Surrogate-model predictions

* SiC, Fe substituting C and migrating via a C vacancy with charge 0, 3C: surrogate r2SCAN diffusion barrier 5.02 eV
* monoclinic HfO2 in P21/c, Ta on Hf's site next to Te on O's site: ML-predicted HSE06 pair binding energy for a Fermi level at the host's own trapped hole's level -1.75 eV
* monoclinic ZrO2 in P21/c, Cu in place of one Zr atom next to a Ga atom occupying a Zr site: ML-HSE06 binding energy with pair and constituents neutral 1.16 eV